Machine-learning estimates, not calculations

Q: What does estimated HSE give for the Al–I complex (AlSi–IO) in HfSiO4 in I41/amd?
A: The complex binding energy (Fermi level at the conduction band minimum, positive means attraction) is -0.16 eV.

Q: What does ML-predicted HSE give for the Ba–F complex (BaIn–FO) in bixbyite In2O3 in Ia-3?
A: The complex binding energy (Ba_{In}× + F_{O}• ⇌ (Ba_{In}–F_{O})•, positive means attraction) is 0.56 eV.